Surrogate-model predictions

ML-predicted HSE06 run on monoclinic HfO2, complex of the O interstitial and a single In atom replacing Hf at nearest-neighbour separation finished: binding energy of the pair in charge state -1 = 0.18 eV
surrogate HSE06 run on wurtzite GaN, first-neighbour pair formed by Be at an interstitial site and O at a site normally held by N finished: neutral-state association energy = 0.04 eV
estimated HSE06 run on 3C-SiC (F-43m), As_C-O_i complex finished: binding energy at E_F = the valence band's top = -0.52 eV
ML-predicted HSE06 run on diamond cubic Si, defect pair of a vanadium interstitial and interstitial Si finished: E_bind for (Siᵢ–vanadiumᵢ)⁰ formed from Siᵢ⁰ + vanadiumᵢ⁰ (positive if bound) = 2.46 eV